Neutral V_Zn in CaZn15S16 (P3m1, trigonal) (Zn-rich chemical potentials) was studied in ML-DFT-r2SCAN, where its defect formation enthalpy ΔH_f equals 4.13 eV.
Neutral V_As in MgAs2S4 (R-3m, rhombohedral) (As-rich chemical potentials) was studied in ML-r²SCAN+rVV10, where its defect formation enthalpy ΔH_f equals 1.81 eV.
Neutral V_Ni in Ni2WTe2Se2 (Fmm2, orthorhombic) (Ni-rich chemical potentials) was studied in ML-DFT-r2SCAN, where its defect formation enthalpy ΔH_f equals 0.77 eV.
Neutral V_Al in CaAlP (Pnma, orthorhombic) (Al-rich chemical potentials) was studied in ML-DFT-r2SCAN, where its defect formation enthalpy ΔH_f equals 0.68 eV.